formula	space group	system	method	heat of solution from its element [eV]
P (phosphorus)	Cmce, orthorhombic	isolated Pt solute atom	ML-r2SCAN+rVV10	0.4